Properties predicted by machine learning for possibly hypothetical materials:

amorphous Ni54Ti23Al13Si10 oxide; ML-r2SCAN+rVV10 (remark: a learned potential made the glass); Young's modulus (Y): 112 GPa
amorphous Ta0.51Al0.27La0.22O2.01; an ML model of a learned potential; density: 6.1 g/cc
RbTlCdS3 (Cc), Cd on Rb's site; ML-r2SCAN with HSE06 band edges (remark: further charges may be stable); (0/1-) level relative to the valence band maximum: 1.6 eV
W2O(SO4)2·7H2O (No. 2); ML-r2SCAN+U+rVV10; elastic shear modulus: 16 GPa